A fitted model's guesses

formula	theory	interface energy per unit area [J m-2]
gallium antimonide (001) contacted by TiPdGe	ML-r²SCAN	0.81